Estimated by a model fitted to DFT

formula & method & remark & interface separation energy [J/m^2] \\
\hline
tetragonal Ni$_{3}$P(110) on top of cubic C(110) & estimated r2SCAN+rVV10 & this method failed a lab check: work of separation & 3.17 \\